A fitted model's guesses for real and hypothetical materials (not calculations):

| Compound | Symmetry | System | Functional | Result |
|---|---|---|---|---|
| NiNbF7 | P-3m1 | - | ML-r2SCAN+rVV10 | ferromagnetic stabilization energy relative to the lowest competing magnetic order -2 meV per magnetic atom |
| ZnBa₂SbN | P2₁/m, monoclinic | T = 300 K | ML-r2SCAN+rVV10 | isochoric volumetric heat capacity 1.37 MJ/(m³ K) |
| Fe₂Ti₇Ta₁₅B₁₆ | P31m, trigonal | - | ML-DFT-r2SCAN | average imaginary part of the interband relative permittivity (800–2500 nm) 39.0 |
| ordered Hf₀.₅Zr₀.₅Si | P2₁/m, monoclinic | - | ML-DFT-r2SCAN | ρ_0λ along the best axis 29.5 ×10⁻¹⁶ Ω m² |
| ZrCu₃Ba₄O₉ | Pm-3n, cubic | T = 300 K | ML-DFT-r2SCAN | four-phonon share of heat-carrying phonon scattering in per cent 5.67 |
| Ag₉CuCo₂Ga₂Y₂ | Pmm2, orthorhombic | - | ML-DFT-r2SCAN | average imaginary part of the interband relative permittivity (800–2500 nm) 47.4 |
| AuMg5Pt2 | C2/m | - | ML-DFT-r2SCAN | elastic modulus c11 134 GPa |
| P6₃/mmc strontium(10-11)/C2/c Bi₂Se₃O₁₀(100) stack, fit 3 | - | - | ML-r2SCAN+rVV10 | dipole potential step across the interface -2.46 eV |